compound	space group	system	method	remark	result
Mn₃PtSb₂	P-4m2	(001) surface plane	ML-RPBE	-	adsorption energy of OH by RPBE -0.22 eV
Ga3Al5O12	R3	temperature: 300	ML-r²SCAN	-	mean lattice thermal conductivity with one isotope of each element at 300 K by the Boltzmann equation in r2SCAN 15.3 W/(m K)
ScSe₃ homobilayer	-	-	ML-r2SCAN+rVV10	this method failed a lab check	work of separation 0.380 J/m²
amorphous Hf74B26 oxide	-	-	ML-r2SCAN with HSE06's shift	a learned potential made the glass; this method failed a lab check	predicted Tauc gap 5.64 eV
WGe₂ in contact with AlGaN₂(000-1)	-	-	ML-r2SCAN with HSE06 band edges	this method failed a lab check	electron barrier 1.53 eV
CsGdSe₄	Pbca	-	ML-r2SCAN+rVV10	-	hole mass 0.66 m_e
BaLi3VC7	Pmmn	-	ML-r²SCAN	-	mean linear thermal expansion at 300 K 12.8 ppm/K
TiN(001) on ZrO2(−111) (baddeleyite structure)	-	-	ML-r2SCAN+rVV10 with HSE06 band edges	-	electron barrier 0.95 eV
Mg₂MnF₆	Pnnm	-	ML-r²SCAN	-	hole mass 21.8 m_e
Mg2OS	Pmmn	-	ML-r²SCAN	without LO-TO splitting	highest zone-center phonon frequency 576 cm⁻¹
CuIr2Ga5	Immm	-	ML-r²SCAN	-	plasma frequency 4.95 eV
Zr₂Ni₄AuMg	P-3m1	-	ML-r²SCAN	-	shear modulus 55 GPa
Ta₂Mn₃Cr₃Sb₆Te₂N	R-3m	(0001) surface plane	ML-GGA-PBEsol	-	work function 4.83 eV
Ga₄GeSe₄	I-4	(110) surface plane, from the bulk band edges	ML-r2SCAN+rVV10	-	ionization potential 5.70 eV
Mg₂InO₄	Cm	(001) surface plane	ML-r²SCAN	-	surface energy 0.90 J/m²
La10HoInGa6Ni4	P3	-	ML-r²SCAN	-	formation energy -0.52 eV per atom
ZnBeSi₂N₄	I-4	Va_N	ML-HSE	further charges may be stable	transition level above valence band (0/-1) 4.40 eV
BaV₂O₆	C222	-	ML-r²SCAN	-	electronic permittivity by r2SCAN 3.66
InSb(100) covered by Te₄O₉(0001)	-	-	ML-r2SCAN+rVV10	this method failed a lab check	work of separation 0.42 J/m²
amorphous Fe55Bi19P14Ta12	-	-	ML-r²SCAN	a learned potential made the glass	formation energy 0.10 eV/atom
junction between AlAsSb (Sb fraction 0.8125) and Al₀.₉₃₇₅Ga₀.₀₆₂₅As₀.₀₆₂₅Sb₀.₉₃₇₅, strained to Al₀.₁₂₅Ga₀.₈₇₅Sb (001)	-	-	ML-HSE06 with spin–orbit coupling	this method failed a lab check	hole barrier from the first layer into the second -0.07 eV
MoS₃	F23	Br_S, in the growth that favours it most	ML-r2SCAN+rVV10 with HSE06 band edges	further charges may be stable	formation energy with Fermi level in mid gap 1.67 eV
SrTiN2	P4/nmm	(001) surface	ML-r²SCAN	-	ionization potential 2.60 eV
Sr10V10O	Immm	-	ML-r²SCAN	-	resistivity at 300 K 108 μΩ cm